Within ML-r²SCAN with HSE06 band edges, the Ge(110)–Ir₂P interface (remark: this method failed a lab check) is found to have an n-type Schottky barrier height of 0.54 eV.
the AlN(0001)–Ti₂Ga₃ interface was studied in ML-r²SCAN with HSE06 band edges (remark: this method failed a lab check), where its n-type Schottky barrier height equals 2.59 eV.